Neural-network predictions for known or invented materials (not simulated directly).

ML-r2SCAN+rVV10 run on Co2Cr2Zr6C3S7 (R3m, No. 160) finished: G-modulus = 81 GPa
ML-r2SCAN+rVV10 with HSE06 band edges run on CuZn(110)/Nb2O5(110) stack finished: barrier height Φ_Bn = 0.95 eV
ML-r2SCAN and HSE06 run on KSrYB2O6 (P2_1/m, No. 11) finished: ε_∞ = 2.79
ML-r2SCAN on a learned potential's paths run on C8H16MnN6O8 (P2_1/c, No. 14), C interstitial migration, ion charge: 2, path: the easiest finished: diffusion energy barrier = 0.79 eV